At the ML-DFT (r2SCAN) level, the (0001) surface of W2Pd (space group P-3m1) shows an electron work function of 4.5 eV.
At the ML-DFT (r2SCAN) level, a (10-14)-oriented Mo3SiN2 surface (space group P6_3/mmc, #194) shows an electron work function of 4.2 eV.
At the ML-DFT (r2SCAN) level, the (10-10) surface of La2Al4Cu2Ge5 (space group P63/mmc) shows an electron work function of 3.8 eV.
According to ML-r2SCAN+rVV10, a (112)-oriented CoRhBi surface (space group P4/nmm, #129) has an electron work function of 4.3 eV.
At the ML-DFT (r2SCAN) level, the (10-12) surface of Nb3B4 (space group P-3m1) shows an electron work function of 4.2 eV.
According to ML-DFT (r2SCAN), a (01-12)-oriented Sc4SbTe3 surface (space group P-3m1, #164) has an electron work function of 3.5 eV.
According to ML-DFT (r2SCAN), a (01-18)-oriented Mg2Pd4ScSn surface (space group R-3m, #166) has an electron work function of 4.0 eV.
According to ML-DFT (r2SCAN), the (131) surface of Sr2Fe2Si2C (space group C2/m) has an electron work function of 3.3 eV.
At the ML-DFT (r2SCAN) level, the (0001) surface of YPt3In2 (space group P6/mmm) shows an electron work function of 4.2 eV.
According to ML-DFT (r2SCAN), the (001) surface of RhW3Pd2 (space group P21/m) has an electron work function of 4.8 eV.
According to ML-DFT (r2SCAN), a (10-14)-oriented Sc2VFe3 surface (space group P6_3/mmc, #194) has an electron work function of 3.4 eV.
At the ML-DFT (r2SCAN) level, a (111)-oriented LaPt3 surface (space group Pm-3m, #221) shows an electron work function of 3.7 eV.